Estimated by a model fitted to DFT

Within estimated r2SCAN, Ti migration by the interstitial mechanism in SiC (F-43m) (3C, charge +2) is found to have a migration barrier of 2.25 eV.
Interstitial Cl diffusion in MgO (Fm-3m) (rock-salt, singly negative) was studied in ML-estimated HSE06, where its migration barrier equals 1.42 eV.